Estimates, from a fitted model

For each compound: ML-estimated resistivity ρ [μΩ cm]; ML-estimated enthalpy of formation [eV per atom]
Sc$_{4}$Te$_{4}$P = 90 -1.48
Lu$_{3}$SnP = 70 -1.06
Ga$_{2}$Cu$_{0.9}$Au$_{0.1}$ = 12 -0.13
Ca$_{2}$Ti$_{3}$Si$_{4}$ = 110 -0.64
PrAgGe = 150 -0.68
VCo$_{2}$ = 78 -0.14
Fe$_{2.2}$Ni$_{0.8}$P = 160 -0.40
Sc3Ge4Ir4 = 240 -0.88
DyBGa3 [Pm-3m] = 40 -0.47
Cr$_{2}$Fe$_{3}$P$_{6}$ = 250 -0.50
DyCrB$_{4}$ = 77 -0.70
Ce$_{11}$Pd$_{4}$Al$_{9}$ = 110 -0.63
ZrGePt$_{3}$ = 260 -0.93
Ir17Si4 = 49 -0.27
Se(RuGe)2 = 150 -0.38
Au2Co2ErC = 90 -0.29
Fe$_{0.78}$Ce$_{2.22}$InO$_{0.87}$ = 210 -1.33
BaTaSe$_{3}$ = 240 -1.48
ZrGe = 74 -0.92
Mn$_{2}$FeAl$_{4}$Ge$_{2}$ = 150 -0.28
In$_{5}$Co$_{2}$ = 62 -0.07
BaSb$_{0.3}$Bi$_{2.7}$ = 210 -0.62
SmSiPd = 140 -1.00
Co$_{0.9}$Tl$_{2.1}$ = 72 0.18